Surrogate-model predictions

| compound | method | remark | work of separation [J/m²] |
|---|---|---|---|
| cubic BAs (111)B/trigonal ZrSe2 (0001) interface | surrogate r2SCAN+rVV10 | - | 0.8 |
| I4/mmm Pt2Si(112) on Im-3m Fe(100) | surrogate r2SCAN+rVV10 | - | 3.7 |
| hexagonal Ru (0001)/rhombohedral NaNO3 (0001) interface | surrogate r2SCAN+rVV10 | this method failed a lab check: work of separation | 0.8 |
| P63/mmc PtSb(10-10) on P6/mmm LaGa2(0001) | surrogate r2SCAN+rVV10 | - | 2.3 |
| rhombohedral Zr3O (10-11)/cubic HoHg (100) interface | surrogate r2SCAN+rVV10 | - | 2.9 |
| tetragonal BaSe3 (100)/cubic LiI (110) interface | surrogate r2SCAN+rVV10 | - | 0.4 |
| P4/nmm PrOCl(001) on Immm Li2PdO2(001) | surrogate r2SCAN+rVV10 | - | 0.3 |
| cubic LiZnP (110)/orthorhombic YScO3 (100) interface | surrogate r2SCAN+rVV10 | - | 1.4 |
| W (110)/shcherbinaite-type V2O5 (001) | surrogate r2SCAN+rVV10 | this method failed a lab check: a work of adhesion's change between two substrates | 2.2 |
| cubic LaSb (100)/tetragonal Ta4N5 (001) interface | surrogate r2SCAN+rVV10 | - | 1.7 |
| orthorhombic Y3Ge5 (011)/tetragonal MnGa (001) interface | surrogate r2SCAN+rVV10 | - | 2.6 |
| Ga (010)/rutile-type OsO2 (110) | surrogate r2SCAN+rVV10 | this method has passed no lab check, and failed one on pairs that react | 2.4 |
| Hf(0001) on ZrN(110) (rock salt structure) | surrogate r2SCAN+rVV10 | this method has passed no lab check, and failed one on pairs that react | 3.6 |
| cubic ZrIr3 (100)/hexagonal LaGa2 (10-11) interface | surrogate r2SCAN+rVV10 | - | 4.1 |
| cubic VN (100)/tetragonal Ta2Se (001) interface | surrogate r2SCAN+rVV10 | - | 0.8 |
| hexagonal Co (10-10)/orthorhombic ZnCl2 (100) interface | surrogate r2SCAN+rVV10 | this method failed a lab check: work of separation | 1.1 |
| cubic Cu15Si4 (100)/cubic BaSe (100) interface | surrogate r2SCAN+rVV10 | this method failed a lab check: work of separation | 1 |
| hexagonal MoN (10-10)/tetragonal MnGa (001) interface | surrogate r2SCAN+rVV10 | - | 4.1 |
| F-43m NiMnSb(111) on Fm-3m Cu(110) | surrogate r2SCAN+rVV10 | - | 3.3 |
| cubic Cu3Au (100)/cubic Cs (100) interface | surrogate r2SCAN+rVV10 | - | 1.1 |
| cubic PaAs (100)/trigonal Ag2F (10-10) interface | surrogate r2SCAN+rVV10 | - | 2.5 |
| cubic ScPd3 (111)/hexagonal Hf3Al3C5 (0001) interface | surrogate r2SCAN+rVV10 | - | 3.6 |
| orthorhombic HfSi (210)/cubic LaN (100) interface | surrogate r2SCAN+rVV10 | this method failed a lab check: work of separation | 2.3 |
| orthorhombic V3B4 (110)/cubic Ta (110) interface | surrogate r2SCAN+rVV10 | - | 4.9 |